Machine-learning estimates for possibly hypothetical materials.

We ran ML-r²SCAN on Ca2CuGe3 (Fmmm) and found that its unscreened free-carrier plasma energy ħω_p is 2.12 eV.
We ran ML-r²SCAN on V2IrB2 (Pnnm) and found that its unscreened free-carrier plasma energy ħω_p is 3.53 eV.
When Sr2Rh2Te3 (C2/m) is calculated with ML-r²SCAN, the unscreened free-carrier plasma energy ħω_p is 2.44 eV.
When YCoZnSi (F-43m) is calculated with ML-r²SCAN, the unscreened free-carrier plasma energy ħω_p is 2.66 eV.
When MgZn3P3 (C2/m) is calculated with ML-r²SCAN, the unscreened free-carrier plasma energy ħω_p is 2.40 eV.
When Ca3ScIn8 (P3m1) is calculated with ML-r²SCAN, the unscreened free-carrier plasma energy ħω_p is 3.99 eV.
When In3Ni2Zn4 (C2/m) is calculated with ML-r²SCAN, the unscreened free-carrier plasma energy ħω_p is 5.69 eV.
When Y2Rh4Zn3 (Cmce) is calculated with ML-r²SCAN, the unscreened free-carrier plasma energy ħω_p is 2.82 eV.
We ran ML-r²SCAN on ZrCr3B4 (Pmm2) and found that its unscreened free-carrier plasma energy ħω_p is 1.90 eV.
We ran ML-r²SCAN on Nb2Si (Cmcm) and found that its unscreened free-carrier plasma energy ħω_p is 3.48 eV.
We ran ML-r²SCAN on CaSc3CO3 (I4132) and found that its unscreened free-carrier plasma energy ħω_p is 3.42 eV.
When Ca3TiSe8 (R-3m) is calculated with ML-r2SCAN+rVV10, the unscreened free-carrier plasma energy ħω_p is 2.38 eV.
We ran ML-r²SCAN on B5Ti (Cmmm) and found that its unscreened free-carrier plasma energy ħω_p is 5.04 eV.
When LiYMnAl4Pd8 (P4/mmm) is calculated with ML-r²SCAN, the unscreened free-carrier plasma energy ħω_p is 5.07 eV.
When Pd2TaAl (P4/mmm) is calculated with ML-r²SCAN, the unscreened free-carrier plasma energy ħω_p is 6.35 eV.
When Ta3V3Rh2 (R32) is calculated with ML-r²SCAN, the unscreened free-carrier plasma energy ħω_p is 3.64 eV.
We ran ML-r²SCAN on La3Al2P3Rh3 (Pma2) and found that its unscreened free-carrier plasma energy ħω_p is 2.17 eV.
We ran ML-r²SCAN on Mn4FeZn3 (P4/mmm) and found that its unscreened free-carrier plasma energy ħω_p is 4.29 eV.
We ran ML-r²SCAN on PrIr3In6 (Pmmn) and found that its unscreened free-carrier plasma energy ħω_p is 3.58 eV.
When Ta6CrGa (Pm-3) is calculated with ML-r²SCAN, the unscreened free-carrier plasma energy ħω_p is 3.37 eV.
We ran ML-r²SCAN on Rh6ZnSi5 (Cmmm) and found that its unscreened free-carrier plasma energy ħω_p is 5.27 eV.
When Cu4SiAsP2Pd2Au2 (P-6m2) is calculated with ML-r²SCAN, the unscreened free-carrier plasma energy ħω_p is 4.70 eV.
When Dy3NiSn3 (Imm2) is calculated with ML-r²SCAN, the unscreened free-carrier plasma energy ħω_p is 2.64 eV.
When Y2Sc3Ta5P5 (Pnma) is calculated with ML-r²SCAN, the unscreened free-carrier plasma energy ħω_p is 1.93 eV.
We ran ML-r²SCAN on VTi2Pd9 (P4/mmm) and found that its unscreened free-carrier plasma energy ħω_p is 2.72 eV.
When CaLa3Hf6Mn2 (R3m) is calculated with ML-r²SCAN, the unscreened free-carrier plasma energy ħω_p is 2.13 eV.
We ran ML-r²SCAN on Sc2MgHfSb4 (P2/m) and found that its unscreened free-carrier plasma energy ħω_p is 2.54 eV.
We ran ML-r2SCAN+rVV10 on Ce2RhInN (P4/mmm) and found that its unscreened free-carrier plasma energy ħω_p is 2.99 eV.
When Hf4Rh3 (P6/mmm) is calculated with ML-r²SCAN, the unscreened free-carrier plasma energy ħω_p is 3.79 eV.
When Pd5Cu4Ga (P4/mmm) is calculated with ML-r²SCAN, the unscreened free-carrier plasma energy ħω_p is 5.12 eV.
We ran ML-r²SCAN on La3Cd2Mg7 (R-3m) and found that its unscreened free-carrier plasma energy ħω_p is 3.20 eV.
We ran ML-r²SCAN on Zr12Al9Pt3Rh4 (Cmcm) and found that its unscreened free-carrier plasma energy ħω_p is 2.18 eV.